However they are worded, all statements below give machine-learned estimates of the named method's results, not calculations or measurements. Some random noise has been added.

Using ML-estimated r2SCAN, we find that the relaxed work of separation for a film of Cd (0001) on B-ended ScB2 (11-21) with 7.2 atoms/nm² of H at the interface (remark: not checked against measurements) is about 0.53 J/m^2.
ML-estimated HSE06 predicts the binding energy (positive if they attract) (between neutral defects) for a pair made of a Be dopant on a Si site and Hf in an interstitial position (Be(Si)–Hf(i)) in zincblende Si0.5Ge0.5 (F-43m, #216, an ordered alloy) to be 2.0 eV.
In this work, the relaxed separation work for Mo (110) on La2SiO5 (100) with 1.1e15 atoms/cm² of Zr trapped beneath the film (remark: this method failed a lab check: a work of adhesion's change between two substrates) at the ML-estimated r2SCAN+rVV10 level is 1.6 J/m^2.
As for the Li_i defect at the YGe (CrB type)/Si (001) interface (remark: an idealized interface), the interface segregation energy with ML-estimated r2SCAN comes out at -0.3 eV.
Within ML-estimated r2SCAN+rVV10, the relaxed separation work (lower of the values for leaving the impurity on the film or on the substrate) for CoAl (110) on MoB2 (01-12) with 13.9 atoms of S per square nanometre where the two meet (remark: this method has passed no lab check, and failed one on pairs that react) comes to about 2.6 J/m^2.
Within ML-estimated r2SCAN, the interface segregation energy for an extra Zn atom between lattice sites at the boundary between Ge (001) and a film of Pt (fcc) (remark: an idealized interface) comes to -2.27 eV.
The table lists the ML-estimated HSE06 trap binding energy (last interstitial only, all species neutral, positive if trapped) for an interstitial Li atom trapped by a vacancy decorated with three Se on adjacent substitutional sites in Si as 1.8 eV.
If ML-estimated HSE06 is used for the tin-bromine pair (Sn_Si–Br_Si) in diamond cubic silicon (#227), the resulting binding energy Eb for neutral defects (energy cost of separating the pair) is 0.9 eV.
ML-estimated r2SCAN | the N-on-Si substitution at the boundary between Si (001) and a film of HfRu (relaxed from COD 1538250) (remark: an idealized interface) | segregation energy per atom (most stable interface position minus a position inside the semiconductor) | -1.8 eV
For the relaxed work of separation (impurity left on the energetically preferred surface) for the CoAl (110)/MoB2 (01-12) stack with Cr at 6.2 atoms per nm² between the layers (remark: not checked against measurements), the ML-estimated r2SCAN value is 3.81 J/m^2.
The binding energy (positive if they attract) (between neutral defects) obtained with ML-estimated HSE06 for the B-Au pair (B_i–Au_i) in gallium monophosphide (GaP) is 1.4 eV.
Modelling Fe on Hf's site next to In on Hf's site in monoclinic HfO2 (P21/c) with ML-estimated HSE06, one finds that the E_b (neutral pair from neutral constituents, positive if bound) is 0.9 eV.
